{"formula": "Cd3HgS4", "sg": "I-42m", "xc": "ML-r2SCAN+rVV10", "phonon free energy at 600 K [meV per atom]": -186}
{"formula": "Zr8B5", "sg": "R-3m", "xc": "ML-DFT (r2SCAN)", "phonon free energy at 600 K [meV per atom]": -77}
{"formula": "Mg5P3I", "sg": "Pmma", "xc": "ML-DFT (r2SCAN)", "phonon free energy at 600 K [meV per atom]": -123}
{"formula": "NaY3SiS7", "sg": "P63", "xc": "ML-DFT (r2SCAN)", "phonon free energy at 600 K [meV per atom]": -113}